Approximate values: calculated results with some random noise added.

Estimated segregation energy at the most favorable site for Mo alloyed with Nb (T = 500 K) (approximate DFT (r2SCAN)): about -0.22 eV.
Property: p-type Schottky barrier height; system: the interface between Ni<sub>3</sub>Si and AlSb (001) (remark: this method failed its lab check); approximate r²SCAN with HSE06 band edges value: 0.9 eV.
For Sn on Ga's site next to a vacancy of Ga in zinc-blende GaAs (F-43m) (remark: Sn_Ga–v_Ga can rearrange into a lower defect), we find the approximate DFT (r2SCAN) (-2/-1) defect level above the top of the valence band to be about -0.10 eV.
We consider a LaOCl/CaFI heterobilayer, for which the approximate r²SCAN+rVV10 with HSE06 band edges electron barrier from the bottom layer into the top layer is -0.7 eV.
With approximate PBE0, the pair binding energy for Si<sub>Al</sub> (q = -1) + Zn<sub>Al</sub> (q = -1) -> (Si<sub>Al</sub>–Zn<sub>Al</sub>) (q = -2) (positive = bound) for Si on Al's site next to Zn on Al's site in alpha-Al2O3 (R-3c) is about -0.4 eV.
In approximate DFT (r2SCAN), the E<sub>rel</sub> (lowest found at r = 4.7 Å, q = -3, zero at the nearest pair) associated with a complex of a zinc-site vacancy and nitrogen substituting for selenium in zinc-blende ZnSe (remark: N_Se–v_Zn can rearrange into a lower defect) is -0.7 eV.
The approximate hybrid DFT (HSE06) prediction for the (0/+1) defect level above the top of the valence band of a complex of phosphorus substituting for silicon and phosphorus substituting for silicon in 4H-silicon carbide is 3.1 eV.
At the approximate DFT (r2SCAN) level, the migration barrier in all three dimensions for Sb<sub>i</sub> migration in cubic zinc selenide (No. 216, zinc-blende, q = +3) is about 0.1 eV.
The short answer is that the approximate r²SCAN+rVV10 work of separation per unit area for R-3m SrSn<sub>2</sub>As<sub>2</sub> (0001)/I-42d CuPN<sub>2</sub> (110) (remark: this method failed a lab check: work of separation) is 1.28 J/m2.
Based on approximate hybrid DFT (HSE06), the [0 0 1] migration barrier for Si migration by the interstitial mechanism in Ga2O3 (C2/m, β-phase, charge +4) (remark: In r2SCAN a form with the displaced host atom further from the guest, or the host further rearranged, lies up to 0.2 eV below the lowest compact form) is estimated at about 1.60 eV.
Result for S<sub>i</sub> migration in tetragonal zirconium silicate (No. 141, zircon-type, q = +2), approximate DFT (r2SCAN) level, upper bound to the energy barrier for migration in three dimensions: about 1.9 eV.
When the β-Ga<sub>1.25</sub>Al<sub>0.75</sub>O<sub>3</sub>/β-AlGaO<sub>3</sub> heterojunction, strained to β-AlGaO<sub>3</sub> (−201) (remark: this method failed a lab check: barrier for holes) is treated with approximate dielectric-dependent hybrid + SOC, the hole barrier from the first layer into the second layer is -0.08 eV.
In the approximate hybrid DFT (HSE06) description of Au migration by the interstitial mechanism in SrTiO3 (I4/mcm, tetragonal, charge +3) (remark: r2SCAN's barrier changed by -0.31 eV from the smaller supercell to the larger, so it may not be converged in the cell's size), the migration barrier in all three dimensions is about 3.16 eV.
For a film of P-3m1 SnSe<sub>2</sub> (0001) on C2/c LuNbO<sub>4</sub> (010), the approximate r²SCAN+rVV10 with HSE06 band edges hole barrier from the film into the substrate is about 1.8 eV.
The table lists the approximate r²SCAN+rVV10 with HSE06 band edges hole barrier from the film into the substrate for I4/mmm Ca4Bi2O(001) on P43212 ZnP2(001) as about 1.65 eV.
Within approximate r²SCAN (VASP, relaxed, k points: 4, spin orbit: False), the segregation energy E<sub>seg</sub> from the bulk for B_Si at the a-Pt<sub>0.50</sub>Si<sub>0.50</sub>/Si contact (plane 2, site 4, 4 Si neighbours, sample 2) comes to about -0.3 eV.
We consider magnesium substituting for titanium in anatase (titanium dioxide), for which the approximate hybrid DFT (HSE06) (-2/0) defect level below the bottom of the conduction band is about 2.31 eV.
